ML-r²SCAN with HSE06 band edges gives interstitial O in C7H8ClCuN3O2 in P-1 (in the growth that favours it most) (remark: further charges may be stable) a defect formation energy at mid-gap of 1.8 eV.
ML-r²SCAN with HSE06 band edges gives the Li_Cd defect in Ag2CdGeSe3S in Cm (in the growth that favours it most) (remark: further charges may be stable) a defect formation energy at mid-gap of 0.2 eV.
ML-r²SCAN+rVV10 with HSE06 band edges gives the Pd_Ge defect in Li2CdGeSe4 in I-42m (in the growth that favours it most) (remark: further charges may be stable) a defect formation energy at mid-gap of 2.2 eV.
ML-r²SCAN with HSE06 band edges gives the Mg_Sc defect in Sc2S3 (scandium sesquisulfide) in P-1 (in the growth that favours it most) (remark: further charges may be stable) a defect formation energy at mid-gap of 0.3 eV.
ML-r²SCAN with HSE06 band edges gives the Te_Sc defect in ScGaTe3O12 in Pbcn (in the growth that favours it most) (remark: further charges may be stable) a defect formation energy at mid-gap of -0.1 eV.
ML-r²SCAN with HSE06 band edges predicts that the Ho_W defect in La2WO6 in P2_12_12_1 (in the growth that favours it most) (remark: further charges may be stable) has a defect formation energy at mid-gap of 1.6 eV.
ML-r²SCAN with HSE06 band edges predicts that the Ni_Ta defect in AlTaO4 (aluminium tantalate) in I4_1md (in the growth that favours it most) (remark: further charges may be stable) has a defect formation energy at mid-gap of 1.4 eV.
ML-r²SCAN with HSE06 band edges gives the O_i defect in Rb3PO4 (trirubidium phosphate) in Pmmn (in the growth that favours it most) (remark: further charges may be stable) a defect formation energy at mid-gap of 2.1 eV.
an ML model of the study of a defect (r²SCAN, against HSE06's band edges) predicts that the Te_Bi defect in SrBi2Ta2O9 (SBT) in Cmc2_1 (remark: further charges may be stable) has a defect formation energy at mid-gap under the most favorable growth conditions of 0.1 eV.
ML-r²SCAN+rVV10 with HSE06 band edges gives the Co_Zn defect in ordered Zn0.5Cd0.5Te in I-42d (in the growth that favours it most) (remark: further charges may be stable) a defect formation energy at mid-gap of 0.3 eV.
ML-r²SCAN with HSE06 band edges gives the N_Se defect in ordered BaSe0.75S0.25 in P-43m (in the growth that favours it most) (remark: further charges may be stable) a defect formation energy at mid-gap of 2.1 eV.
ML-r²SCAN with HSE06 band edges gives the Ga_Ba defect in Ba2ZrTiO6 in Fm-3m (in the growth that favours it most) (remark: further charges may be stable) a defect formation energy at mid-gap of 1.9 eV.
ML-r²SCAN+rVV10 with HSE06 band edges predicts that the Si_As defect in BaGa2As2 in P2_1/c (in the growth that favours it most) (remark: further charges may be stable) has a defect formation energy at mid-gap of 0.7 eV.
ML-r²SCAN with HSE06 band edges gives interstitial La in LaGa3O6 in P21/m (in the growth that favours it most) (remark: further charges may be stable) a defect formation energy at mid-gap of 3.7 eV.
ML-r²SCAN+rVV10 with HSE06 band edges predicts that the Al_Cd defect in AgCd2AlTe4 in I-42m (in the growth that favours it most) (remark: further charges may be stable) has a defect formation energy at mid-gap of 0.4 eV.
ML-r²SCAN+rVV10 with HSE06 band edges predicts that the Te_Se defect in Mg3Te2Se in Cc (in the growth that favours it most) (remark: further charges may be stable) has a defect formation energy at mid-gap of -0.1 eV.
ML-r²SCAN with HSE06 band edges predicts that the Li_i defect in Sn3N4 (tin(IV) nitride) in Fd-3m (in the growth that favours it most) (remark: further charges may be stable) has a defect formation energy at mid-gap of 0.1 eV.
ML-r²SCAN with HSE06 band edges gives the Vac_O defect in BaGe3O4 in P-62c (in the growth that favours it most) (remark: further charges may be stable) a defect formation energy at mid-gap of 1.4 eV.
ML-r²SCAN+rVV10 with HSE06 band edges predicts that the Se_Sr defect in SrSn3Se4 in R-3m (in the growth that favours it most) (remark: further charges may be stable) has a defect formation energy at mid-gap of 0.7 eV.
an ML model of the study of a defect (r²SCAN, against HSE06's band edges) gives the Ag_i defect in CaMgTi2O6 in R3 (remark: further charges may be stable) a defect formation energy at mid-gap under the most favorable growth conditions of 4.1 eV.
ML-r²SCAN with HSE06 band edges gives Sb on Ge's site in Mg2GeS4 in Pnma (in the growth that favours it most) (remark: further charges may be stable) a defect formation energy at mid-gap of 1.0 eV.
an ML model of the study of a defect (r²SCAN, against HSE06's band edges) predicts that the H_i defect in γ-BWO (remark: further charges may be stable) has a defect formation energy at mid-gap under the most favorable growth conditions of -0.1 eV.
ML-r²SCAN with HSE06 band edges gives the Mg_W defect in Ba2MgWO6 (barium magnesium tungstate) in Fm-3m (in the growth that favours it most) (remark: further charges may be stable) a defect formation energy at mid-gap of 2.4 eV.
ML-r²SCAN with HSE06 band edges gives the Vac_Ni defect in NiSi6N8 in Imm2 (in the growth that favours it most) (remark: further charges may be stable) a defect formation energy at mid-gap of 1.8 eV.